Learned estimates of DFT results (not first-principles results):

formula  functional  grain boundary segregation free energy [eV]
Mn impurity in Mo at T = 650 K  ML-r2SCAN  -0.39